Here, MnTa0.15P0.85S3 [#12] has an ML-estimated characteristic Debye temperature of 215 K.
Table 1. Selected properties of Nb0.6Ta0.4. ML-estimated Debye temperature: 257 K